A fitted model's guesses for materials that may not exist (not calculations).

Formula  Symmetry  Method  Minimum Drude plasma frequency over polarization directions [eV]
Nd2Nb3TcN5  P4/mmm  ML-r2SCAN  2.41